ML estimates for real and hypothetical materials (not simulated directly):

With ML-r2SCAN+U, we obtain for InAl2TiO6 (10-11) (R32) an ionization energy of 5.19 eV.
Calculations on ScIn2Cl5 (101) (Pnma) with ML-DFT-r2SCAN yield an ionization energy of 5.86 eV.
Calculations on Ag2ZnInSe3Cl (010) (Pmn21) with ML-DFT-r2SCAN yield an ionization energy of 5.77 eV.
With ML-DFT-r2SCAN, we obtain for the (100) surface of NaAgS (Pnma) an ionization energy of 3.72 eV.
Calculations on CsAcSnSe3 (101) (P21/m) with ML-r2SCAN+rVV10 yield an ionization energy of 4.11 eV.
Calculations on Cu4HfO4 (10-2) (P21/c) with ML-DFT-r2SCAN yield an ionization energy of 4.90 eV.
Calculations on a (111) slab of LiSbF6 (lithium antimony hexafluoride) (Fm-3m) with ML-DFT-r2SCAN yield an ionization energy of 10.27 eV.
Calculations on HgZn3Te4 (102) (I-42m) with ML-DFT-r2SCAN yield an ionization energy of 5.36 eV.
With ML-r2SCAN+rVV10, we obtain for the (110) surface of Na3TaSe4 (P-421c) an ionization energy of 4.83 eV.
Calculations on Bi12TeMoO24 (11-26) (R-3) with ML-DFT-r2SCAN yield an ionization energy of 5.33 eV.
Calculations on GaRuO3 (22-1) (C2/c) with ML-r2SCAN+U yield an ionization energy of 5.25 eV.
With ML-DFT-r2SCAN, we obtain for Na14Be8Si7Pt4S33 (100) (C2/c) an ionization energy of 4.65 eV.
With ML-r2SCAN+rVV10, we obtain for a (01-1) slab of MgWO4 (magnesium wolframate) (P-1) an ionization energy of 7.61 eV.
With ML-r2SCAN+rVV10, we obtain for Cs3PaSn2S6 (001) (C2/m) an ionization energy of 2.92 eV.
Calculations on CrRuP (101) (P-1) with ML-r2SCAN+rVV10 yield an ionization energy of 4.56 eV.
With ML-r2SCAN+rVV10, we obtain for InHg2TeSe3 (001) (P-1) an ionization energy of 5.46 eV.